Compound, Space group, Theory, "E_onset (direct absorption, α = 10/μm) [eV]"
Cs3HgF6 (cesium mercury fluoride), #14, ML-r²SCAN shifted to the HSE06 gap, 2.1
KEuRuH4 (potassium europium ruthenium hydride), #36, ML-r²SCAN shifted to the HSE06 gap, 1.7
La4Al3RuO12 (lanthanum aluminum ruthenium oxide), #2, ML-r²SCAN+U shifted to the HSE06 gap, 3.3
RbSn2F5, Cmcm, ML-r²SCAN shifted to the HSE06 gap, 4.4